Estimates, from a fitted model

For each compound: ML-estimated fundamental band gap [electron-volts]; ML-estimated Young's modulus [GPa]; ML-estimated T_m [K]; ML-estimated thermal conductivity [W/(m K)]; ML-estimated Debye temperature [kelvin]
TlNdSe2, 1.51, 55, 1500, 1.1, 178
SnTa0.3P1.7Se6, 1.44, 27.5, 880, 1.0, 165
Na2CdGeS4, 2.93, 32.9, 1100, 1.5, 236
Ba3RhS4Cl, 1.79, 54, 1500, 0.9, 227
Cd0.96V0.04S (No. 186), 2.44, 46.9, 1600, 6.6, 216
Ga2SnPbO6, 3.29, 127, 1500, 2.8, 362
FeCu2GeSe3.5Te0.5, 1.21, 64, 960, 1.7, 241
La4Fe(AsS5)2, 1.33, 65, 1400, 1.1, 269
TiCl0.96Br0.04O, 1.98, 61, 1300, 4.0, 296
Rb2Cd0.4Hg0.6Pb2Se6, 1.47, 25.9, 840, 0.37, 133
CsErZn3Cd2S7, 2.88, 59, 1500, 1.1, 244
K2In3AgTe6, 1.27, 28.2, 910, 0.52, 146
Ca0.2Ba2.8AlP3, 1.24, 60, 1600, 0.9, 249
Ba2MnAg1.86Se1.95S0.05O2, 1.23, 80, 1500, 1.2, 214
GaP0.6Sb0.4, 1.51, 110, 1200, 13, 352
CuP3HC2S, 2.27, 26.0, 610, 3.7, 235
Sn4S5, 1.09, 42.8, 980, 1.1, 219
EuCu2GeO0.1S3.9, 2.23, 73, 1300, 1.3, 284
ZnCu1.71Ag0.29SnS4, 1.49, 75, 1200, 2.5, 296
B0.95Pd0.05P, 1.73, 286, 1900, 67, 818
TlAs0.95Ta0.05S2, 2.02, 23.3, 670, 0.69, 153
Tb0.01Nd0.99Br3, 4.32, 35.9, 980, 0.67, 172
Cs2SnI1.9O0.1Cl4, 2.06, 13.0, 690, 0.42, 114
Sn0.28Te0.1Pb0.72Se0.9, 0.10, 64, 1200, 0.9, 183